Al(001) on Nb2O5(100) (B-type pentoxide structure) by ML-r²SCAN+rVV10 with HSE06 band edges -> n-SBH 0.32 eV
Pt(111)/trigonal boria-structured B2O3(01−11) stack by ML-r²SCAN+rVV10 with HSE06 band edges -> n-SBH 4.28 eV
Cu3Au(111)/wolframite-structured InTaO4(−111) stack by ML-r²SCAN+rVV10 with HSE06 band edges -> n-SBH 2.16 eV
Ru(0001)/scheelite-structured LiYF4(112) stack by ML-r²SCAN+rVV10 with HSE06 band edges -> n-SBH 4.23 eV
Ta(110)/olivine-structured BeAl2O4(100) stack by ML-r²SCAN+rVV10 with HSE06 band edges -> n-SBH 4.34 eV
TiN(001)/sinoite-structured Si2N2O(010) stack by ML-r²SCAN+rVV10 with HSE06 band edges -> n-SBH 3.71 eV
Cu(001)/Si3N4(10−10) (β-silicon nitride type) stack by ML-r²SCAN+rVV10 with HSE06 band edges -> n-SBH 3.64 eV
Al(111) on ZrO2(110) (polar orthorhombic hafnia structure) by ML-r²SCAN+rVV10 with HSE06 band edges -> n-SBH 1.32 eV
Co(0001)/rock salt-structured MgO(001) stack by ML-r²SCAN+rVV10 with HSE06 band edges -> n-SBH 3.61 eV
Al3Sc(111)/orthorhombic perovskite-structured LaInO3(100) stack by ML-r²SCAN+rVV10 with HSE06 band edges -> n-SBH 0.90 eV
Ta(110)/antifluorite-structured Na2O(111) stack by ML-r²SCAN+rVV10 with HSE06 band edges -> n-SBH 2.33 eV
Fe(110)/rhombohedral oxyfluoride-structured YOF(0001) stack by ML-r²SCAN+rVV10 with HSE06 band edges -> n-SBH 2.73 eV